Values estimated by a neural network for possibly hypothetical materials (not first-principles results):

formula; space group; system; method; formation energy [eV]
Pt2Sn3; P-3m1; neutral Pt vacancy, Pt-rich; ML-r2SCAN meta-GGA; 1.36
Ti9S2; I41/amd, no. 141; neutral vacant sulfur site, μ_S at the S-rich limit; ML-r2SCAN+rVV10; 4.80
CrK2O2; P-3m1, no. 164; neutral vacant oxygen site, μ_O at the O-rich limit; ML-r2SCAN meta-GGA; 5.53
Sn2CdBeAs4; I-4, no. 82; neutral vacant arsenic site, μ_As at the As-rich limit; ML-r2SCAN meta-GGA; 1.70
Mn6ScSi6; P6/mmm, no. 191; neutral vacant silicon site, μ_Si at the Si-rich limit; ML-r2SCAN meta-GGA; 2.73
PtPd; P-3m1; neutral Pd vacancy, Pd-rich; ML-r2SCAN meta-GGA; 0.94
ordered K0.5Li1.5Te; C2/m, no. 12; neutral vacant lithium site, μ_Li at the Li-rich limit; ML-r2SCAN+rVV10; 2.46
Sn2Pt3In; P6/mmm, no. 191; neutral vacant tin site, μ_Sn at the Sn-rich limit; ML-r2SCAN meta-GGA; 1.55